ML-r2SCAN meta-GGA gives the (001) surface of LaAsS (Pnma) an ionization energy of 5.34 eV.
ML-r2SCAN meta-GGA gives the (100) surface of Sr8ThGa14O31 (P21) an ionization energy of 5.42 eV.
ML-r2SCAN meta-GGA predicts that the (011) Ag₃Al₂ScSe₆ surface (P1) has an ionization energy of 5.94 eV.
ML-r2SCAN meta-GGA predicts that the (110) surface of Na2CaSi4 (Ima2) has an ionization energy of 3.06 eV.
ML-r2SCAN meta-GGA gives the (11-20) surface of BaMnO3 (R3c) an ionization energy of 5.58 eV.
ML-r2SCAN meta-GGA predicts that the (100) W₂NdLiO₈ surface (I4̄) (remark: 4f levels left out) has an ionization energy of 7.75 eV.
ML-r2SCAN+D4 gives the (331̄) BaAs₂S₄ surface (Cc) an ionization energy of 5.27 eV.
ML-r2SCAN+rVV10 gives the (101) Sr₂BN₂F surface (Pnma) an ionization energy of 3.18 eV.
ML-r2SCAN meta-GGA predicts that the (10-10) surface of YAgS2 (P3m1) has an ionization energy of 5.92 eV.
ML-r2SCAN meta-GGA predicts that the (151) surface of LiBaSr2Sc2GaSb2O5 (Cmme) has an ionization energy of 2.85 eV.
ML-r2SCAN meta-GGA gives the (100) Ag₄SiSe₄ surface (P222₁) an ionization energy of 5.39 eV.
ML-r2SCAN+rVV10 predicts that the (010) aluminum selenide surface (Cc) has an ionization energy of 6.00 eV.
ML-r2SCAN meta-GGA predicts that the (112) surface of CaAg2GeS4 (I-42m) has an ionization energy of 5.66 eV.
ML-r2SCAN meta-GGA gives the (0001) Zn₃MgY₄Li₄As₈ surface (P3m1) an ionization energy of 3.67 eV.
ML-r2SCAN+rVV10 gives the (100) Al₂MgGeP₄ surface (Pc) an ionization energy of 5.61 eV.
ML-r2SCAN+rVV10 predicts that the (11-20) surface of CsGe7N15 (R3m) has an ionization energy of 4.66 eV.
ML-r2SCAN+rVV10 gives the (100) CdAgRbTe₂ surface (I4̄m2) an ionization energy of 4.80 eV.
ML-r2SCAN meta-GGA predicts that the (310) MnMgTe₂ surface (I4̄2d) has an ionization energy of 5.69 eV.
ML-r2SCAN+rVV10 predicts that the (112̄0) beryllium sulfide surface (P6₃mc) has an ionization energy of 6.79 eV.
ML-r2SCAN meta-GGA gives a (101̄)-oriented surface of thorium brannerite (ThTi₂O₆) an ionization energy of 6.99 eV.
ML-r2SCAN meta-GGA predicts that the (0001) ZnNa₄P₂ surface (R3̄m) has an ionization energy of 3.20 eV.
ML-r2SCAN+rVV10 predicts that the (111̄) TeSe₄O₁₄ surface (P2₁/c) has an ionization energy of 8.65 eV.
ML-r2SCAN meta-GGA gives the (110) In₂Ca₃Si₃O₁₂ garnet surface an ionization energy of 5.55 eV.
ML-r2SCAN meta-GGA predicts that the (110) NbRbN₂ surface (Fd3̄m) has an ionization energy of 3.21 eV.